At the ML-r²SCAN+rVV10 level, SrNbO3(100) [Pnma] on a Pt3B(10-1) [C2/m] substrate (remark: this method failed a lab check) shows an interfacial work of separation of 2.81 J/m^2. According to ML-r²SCAN+rVV10, In(101) on Sc2Si2O7(110) (thortveitite structure) (remark: this method failed a lab check) has an interfacial work of separation of 0.40 J/m^2. At the ML-r²SCAN+rVV10 level, glassy SnO2–GeO2–ZnO (60 mol% SnO2, 21 mol% GeO2, 19 mol% ZnO) (remark: a learned potential made the glass) shows a Young's modulus E of 110 GPa. At the ML-DFT-r2SCAN level, the (110) surface of BaMg4Cd2Ga in I4/mmm shows an E_surf of 0.70 J/m^2. At the ML-DFT-r2SCAN level, HfZrCN4 in Imma, No. 74 shows a modulus of rigidity (G) of 59 GPa. According to ML-DFT-r2SCAN, Ba6Sr2Fe2Pd in Cm has a bulk modulus of 11.9 GPa. At the ML-DFT-HSE06 level, In2AuTaO4N2 in I4/mmm, No. 139 shows an estimated VBM–CBM gap of 1.20 eV. At the ML-DFT-r2SCAN level, the (001) face of Rb4ZnSeS2 in P2_1/c, No. 14 shows a VBM depth below vacuum of 3.18 eV.